# Estimates from a network trained on simulations for real and hypothetical materials

Compound & Symmetry & Functional & Total (electronic + ionic) dielectric constant \\
\hline
HgAl4Se7 & Pc & ML-r2SCAN and r2SCAN+rVV10 & 10.0 \\
Cs4Hf3Se14 & P41212 & ML-r2SCAN meta-GGA & 9.8 \\
Ba3YBiSe6 & R-3c & ML-r2SCAN and r2SCAN+rVV10 & 17.8 \\
NbWReS6 & P21/m & ML-r2SCAN meta-GGA & 11.9 \\
Ba$_{3}$ZnTa$_{2}$O$_{9}$ & P$\bar{3}$m1 & ML-r2SCAN+U and HSE06 & 36.8 \\
SnTi2GeO6 & R3 & ML-r2SCAN meta-GGA & 24.4 \\
Tl2Se3O7 & Pca21 & ML-r2SCAN meta-GGA & 15.3 \\
Al$_{20}$Hg$_{5}$As$_{8}$P$_{12}$Se$_{5}$ & Cc & ML-r2SCAN and r2SCAN+rVV10 & 11.7 \\
NaMg4V3O12 & I-42d & ML-r2SCAN+U and HSE06 & 9.0 \\
Mn$_{2}$ZrS$_{6}$ & P$\bar{3}$m1 & ML-r2SCAN and r2SCAN+rVV10 & 30.0 \\
NaSrAsO$_{4}$ & P6$_{3}$ & ML-r2SCAN meta-GGA & 8.5 \\
CoNb2O6 & Pbcn & ML-r2SCAN+U and HSE06 & 23.0 \\
CrVF$_{6}$ & R$\bar{3}$ & ML-r2SCAN+U and HSE06 & 5.79 \\
NaFe$_{2}$Cl$_{6}$ & C2 & ML-r2SCAN+U and HSE06 & 5.54 \\
CaInAsS & Pca2$_{1}$ & ML-r2SCANh & 13.3 \\
Mg3GeTe4 & I-42m & ML-r2SCAN and r2SCAN+rVV10 & 11.8 \\